Estimates for ideal, clean interfaces

Compound & Functional & Remark & Work of separation [J/m2] \\
\hline
BaMgF₄ (010) on ZnV₂O₆ (001) & ML-predicted r2SCAN+rVV10 & - & 0.57 \\
IrO₂ (110) on PrHg (110) & ML-predicted r2SCAN+rVV10 & - & 3.9 \\
R-3m RbTbS2(10-14) on Ibam SiS2(110) & ML-predicted r2SCAN+rVV10 & - & 0.2 \\
Im-3m Mo(111) on P63/mcm Hf5Si3(10-11) & ML-predicted r2SCAN+rVV10 & - & 4.06 \\
Pd₇Se₂ (101̄) on YGe (001) & ML-predicted r2SCAN+rVV10 & - & 3.13 \\
Zr (101̄1) on Ti₂AlC (0001) & ML-predicted r2SCAN+rVV10 & - & 3.75 \\
P-3m1 Ag2F(10-10) on Fd-3m Fe3O4(110) & ML-predicted r2SCAN+rVV10 & - & 1.65 \\
Pm-3m ZrIr3(100) on I4/mmm K2UO4(001) & ML-predicted r2SCAN+rVV10 & this method failed a lab check: work of separation & 0.92 \\
ScGe (010) on Ti₂GaN (0001) & ML-predicted r2SCAN+rVV10 & - & 3.04 \\
Pnma Pt2Ge3(001) on Fm-3m CaO(100) & ML-predicted r2SCAN+rVV10 & this method failed a lab check: work of separation & 1.12 \\
Au (110) on InF₃ (101̄4) & ML-predicted r2SCAN+rVV10 & this method failed a lab check: work of separation & 0.78 \\
Pd₃S (001) on RhSi (110) & ML-predicted r2SCAN+rVV10 & - & 2.73 \\
P-3m1 CaO2H2(0001) on Fd-3m C(110) & ML-predicted r2SCAN+rVV10 & - & 0.48 \\
MgAu (100) on MgSe₂ (100) & ML-predicted r2SCAN+rVV10 & this method failed a lab check: work of separation & 2.43 \\
Im-3m Nb(100) on Pnma MoO3(100) & ML-predicted r2SCAN+rVV10 & this method failed a lab check: work of separation & 3.49 \\
Ga₂O₃ (100) (β-gallia type) covered by Sr (111) & ML-predicted r2SCAN+rVV10 & this method failed a lab check: a work of adhesion's change between two substrates & 1.35 \\
ZrSi (010) on Cu₃Au (111) & ML-predicted r2SCAN+rVV10 & - & 2.83 \\
Ta₃Al₂C (100) on Pb₃O₄ (100) & ML-predicted r2SCAN+rVV10 & this method failed a lab check: work of separation & 3.87 \\
FeSn (101̄0) on TaN (101̄0) (P6̄2m) & ML-predicted r2SCAN+rVV10 & - & 2.9 \\
I-43d Y2C3(100) on I4/mmm ZrAl3(001) & ML-predicted r2SCAN+rVV10 & - & 2.31 \\
LaCuOS (001) on Sm₂O₂Se (011̄1) & ML-predicted r2SCAN+rVV10 & - & 1.06 \\
Te₂O₅ (001) on Ta₂O₅ (100) & ML-predicted r2SCAN+rVV10 & - & 1.22 \\
HgPo (100) on Rb₂TeCl₆ (100) & ML-predicted r2SCAN+rVV10 & this method failed a lab check: work of separation & 0.23 \\
Ag (100) on SrO₂ (001) & ML-predicted r2SCAN+rVV10 & this method failed a lab check: work of separation & 0.84 \\